Zr₃CN (P6/mmm) | ML-r2SCAN+rVV10 | G: 106 GPa